Surrogate-model predictions

Q: What does ML-HSE give for the Se$_{\mathrm{O}}$–Ti$_{\mathrm{Si}}$ complex in zircon (ZrSiO$_4$) (remark: shallow levels aren't counted)?
A: The (5+/4+) defect level above the top of the valence band is 0 eV.

Q: What does ML-HSE give for Cd on Zr's site next to N on O's site in HfZrO4 [Pc] (an ordered alloy) (remark: shallow levels aren't counted)?
A: The (5+/3+) defect level above the top of the valence band is 0.84 eV.

Task: estimate the ML-predicted HSE result for S on O's site next to interstitial H in theta-Al2O3 [C2/m] (remark: shallow levels aren't counted).
Answer: (3+/+) defect level above the top of the valence band 0.62 eV

Q: What does ML-HSE give for the Si$_{\mathrm{Zr}}$–Zn$_{\mathrm{Zr}}$ complex in monoclinic ZrO$_2$ [No. 14] (remark: shallow levels aren't counted)?
A: The (2-/3-) defect level above the top of the valence band is 5.13 eV.

Task: estimate the surrogate HSE result for O on F's site next to interstitial N in CaF2 [Fm-3m] (remark: shallow levels aren't counted).
Answer: (3+/2+) defect level above the top of the valence band 0.99 eV

Q: What does surrogate HSE give for the As$_{\mathrm{N}}$–C$_{\mathrm{Al}}$ complex in 2H-AlN (remark: shallow levels aren't counted)?
A: The (0/-) defect level above the top of the valence band is 4.01 eV.

Q: What does surrogate HSE give for a vacancy of O next to interstitial Na in hexagonal La2O3 [P-3m1] (remark: shallow levels aren't counted)?
A: The (-/2-) defect level above the top of the valence band is 5.28 eV.

Q: What does estimated HSE give for the Re$_{\mathrm{Ga}}$–N$_{\mathrm{i}}$ complex in beta-Ga$_2$O$_3$ [No. 12] (remark: shallow levels aren't counted)?
A: The (4+/3+) defect level above the top of the valence band is 0.6 eV.

Q: What does estimated HSE give for the Ag$_{\mathrm{C}}$–Ni$_{\mathrm{i}}$ complex in 3C-SiC (remark: shallow levels aren't counted)?
A: The (0/-) defect level above the top of the valence band is 1.21 eV.

Q: What does surrogate HSE give for the Sb$_{\mathrm{Zn}}$–Zr$_{\mathrm{Zn}}$ complex in zincite (ZnO) (remark: shallow levels aren't counted)?
A: The (2+/+) defect level above the top of the valence band is 2.35 eV.

Task: estimate the ML-predicted HSE result for the Si$_{\mathrm{O}}$–Cu$_{\mathrm{i}}$ complex in α-quartz SiO$_2$ [No. 154] (remark: shallow levels aren't counted).
Answer: (2+/+) defect level above the top of the valence band 1.52 eV

Q: What does ML-HSE give for the C$_{\mathrm{Hf}}$–W$_{\mathrm{Hf}}$ complex in monoclinic HfO$_2$ [No. 14] (remark: shallow levels aren't counted)?
A: The (0/-) defect level above the top of the valence band is 4 eV.